Machine-learning estimates, not calculations

With estimated HSE06, we obtain for a Mg–K defect pair (Mg_Hf–K_i) in ferroelectric orthorhombic hafnium oxide a binding energy (positive if they attract) (Mg_Hf(0) + K_i(+1) → Mg_Hf–K_i(+1)) of 0.83 eV.
With surrogate HSE06, we obtain for a Zn–K defect pair (Zn_Si–K_i) in alpha-quartz silica a binding energy (positive if they attract) (Zn_Si(-2) + K_i(+1) → Zn_Si–K_i(-1)) of 2.65 eV.
Calculations on migration of the S_O–V_O pair in zircon-type ZrSiO4 (I41/amd) (neutral charge state) with ML-predicted r2SCAN yield a migration barrier of 4.02 eV.
Calculations on a substitutional O dopant complexed with a substitutional vanadium dopant in cubic diamond (carbon) with estimated HSE06 (remark: shallow levels aren't counted) yield a transition level above valence band (+2/+1) of 0.27 eV.